Crystal, Space group, Method, Mean sound speed [km/s]
Li-Au-Sc compound Li2AuSc, "I4mm, tetragonal", ML-r²SCAN, 2.14
Mn2O3F, "Amm2, orthorhombic", ML-r²SCAN+U, 4.34
CaAgAl2, Pnma, ML-r²SCAN, 3.51
iron palladium silicide (Fe3PdSi3), "P4mm, tetragonal", ML-r²SCAN, 3.84
Y4N2SeS2, "C2/m, monoclinic", ML-r²SCAN, 3.48
Y-Pd-Cu-Al compound YPdCuAl2, "I4mm, tetragonal", ML-r²SCAN, 2.67
nickel manganese oxide (Ni2Mn3O8), "P63mc, hexagonal", ML-r²SCAN+U, 4.29
vanadium nickel sulfide (V10NiS3), "P4mm, tetragonal", ML-r²SCAN+rVV10, 3.93
Y-Zn-Pd-In compound Y3Zn2Pd3In, "Amm2, orthorhombic", ML-r²SCAN, 2.11
FeSF, Pmc21, ML-r²SCAN+U, 2.90
Zr-Pd-Ag compound ZrPd4Ag, "F-43m, cubic", ML-r²SCAN, 2.80
Sn6As4Ir9Se10S6, "Pm, monoclinic", ML-r²SCAN, 2.91
calcium nickel silicide (Ca3Ni3Si2), "Pnma, orthorhombic", ML-r²SCAN, 3.26
CdTcO4Cl, "C2/m, monoclinic", ML-r²SCAN, 1.76
UNb2As2Pd3S11, "Fmmm, orthorhombic", ML-r²SCAN+rVV10, 2.61
nickel cobalt silicide (NiCo2Si3), "P4/mmm, tetragonal", ML-r²SCAN, 4.08
ErBO3, P-1, ML-r²SCAN, 3.42
ZrSnSe3S, "Cmc21, orthorhombic", ML-r²SCAN+rVV10, 2.02
Sc-Pd-Bi compound ScPd12Bi3, "P4/mmm, tetragonal", ML-r²SCAN, 2.13
V4Ge5Co, "P4/m, tetragonal", ML-r²SCAN, 3.77
Y3Sc3Mn2Co4N4, "P4/mmm, tetragonal", ML-r²SCAN, 4.22
Mg-Pt compound Mg3Pt, "P4/mmm, tetragonal", ML-r²SCAN+rVV10, 2.57
tantalum nickel boride (Ta2Ni3B2), "P-1, triclinic", ML-r²SCAN, 3.76
Fe-Ga compound FeGa5, "P-62m, hexagonal", ML-r²SCAN, 2.64
PdY3Rh4, R-3m, ML-r²SCAN, 2.43
calcium tantalum manganese phosphide (CaTaMnP7), "P-3, trigonal", ML-r²SCAN, 4.16
strontium beryllium phosphide (SrBe2P2), "P-3m1, trigonal", ML-r²SCAN, 4.78
lanthanum aluminum carbide (La9Al3C2), "P-3m1, trigonal", ML-r²SCAN, 2.57
La-Rh-Ta compound LaRhTa2, "Cmcm, orthorhombic", ML-r²SCAN, 1.99
lutetium zinc silicide (LuZnSi), "Imma, orthorhombic", ML-r²SCAN, 3.22
Ta-Os-Au compound Ta20Os7Au3, "Amm2, orthorhombic", ML-r²SCAN, 2.76
MgTa12Sn3C3N, "Cmcm, orthorhombic", ML-r²SCAN, 2.83